Machine-learning estimates for real and hypothetical materials (not simulated directly).

ML-r2SCAN+rVV10 with HSE06 band edges run on palladium(111)/lanthanum indate (100) (orthorhombic perovskite structure) finished: Schottky barrier to the conduction band = 2.06 eV
ML-r2SCAN+rVV10 run on glassy Ge44Sb21Se20Te15 (remark: a learned potential made the glass) finished: E = 34.8 GPa
ML-RPBE run on intermetallic Zr2Be2Ga(111) surface [Cmmm] finished: ΔE_H2O* (RPBE) = -0.81 eV
an ML model of the study of a defect (r2SCAN, against HSE06's band edges) run on O7Sc2Si2 [Fd-3m], interstitial Co (remark: further charges may be stable) finished: ΔH_f of the defect at E_F = E_VBM + E_g/2 in its most favorable growth limit = 4.62 eV